Properties predicted by machine learning for materials that may not exist (not first-principles results).

Ga$_{4}$MnO$_{8}$ (C2/m), (20$\bar{1}$) surface by ML-r²SCAN -> ionization energy 8.16 eV
Cs8CSeI3Cl2 (#166), (0001) slab by ML-r2SCAN+D4 -> ionization energy 3.34 eV
Ce$_{2}$SiO$_{4}$Se (Pbcm), (211) surface by ML-r2SCAN+U+rVV10 -> ionization energy 4.65 eV
SnBeCu$_{2}$F$_{2}$S$_{2}$ (C2), (100) surface by ML-r²SCAN -> ionization energy 4.73 eV
Na3LuBi2O6 (R-3c), (10-10) surface by ML-r2SCAN+rVV10 -> ionization energy 4.50 eV
Th$_{8}$Cr$_{8}$Ag$_{7}$LiS$_{32}$ (Fmm2), (110) surface by ML-r²SCAN -> ionization energy 5.35 eV
Be$_{3}$BaO$_{4}$ (P$\bar{6}$2c), (10$\bar{1}$0) surface by ML-r²SCAN -> ionization energy 4.24 eV
YBiTeO$_{6}$ (P$\bar{3}$), (11$\bar{2}$0) surface by ML-r2SCAN+rVV10 -> ionization energy 6.65 eV